Estimated by a model fitted to DFT

crystal, functional, remark, work of separation [J/m²]
Cu2CdSnS4(001) [I-42m] on Cu2ZnGeSe4(001) [I-42m], ML-r²SCAN+rVV10, -, 0.58
Ag(001) on Si-ended RuSi(111) (caesium chloride structure), ML-r²SCAN+rVV10, "this method has passed no lab check, and failed one on pairs that react", 2.33
Ba4As2O(001) [I4/mmm] on KMgF3(110) [Pm-3m], ML-r²SCAN+rVV10, -, 0.35
In(101) bonded to Si-terminated RuSi(111), ML-r²SCAN+rVV10, "this method has passed no lab check, and failed one on pairs that react", 1.6
WSi2(110) [I4/mmm] on HoAs(100) [Fm-3m], ML-r²SCAN+rVV10, -, 1.9
CuAu(110) [P4/mmm] on Ta3B2(111) [P4/mbm], ML-r²SCAN+rVV10, -, 3.8
Fe(110) on YVO4(110) (zircon structure), ML-r²SCAN+rVV10, this method failed a lab check: a work of adhesion's change between two substrates, 1.47
Fm-3m NiSi2(111) on P4/nmm BiOCl(001), ML-r²SCAN+rVV10, this method failed a lab check: work of separation, 0.29